Approximate values from a learned model for real and hypothetical materials

When Nb2HgS6 in bilayer form is calculated with ML-r2SCAN+rVV10 (remark: this method failed a lab check), the work of separation is 0.331 J m⁻².
We ran ML-r2SCAN+rVV10 on Ba(110) on PtCoO2(11−20) (delafossite structure) (remark: this method failed a lab check) and found that its work of separation is 2.85 J m⁻².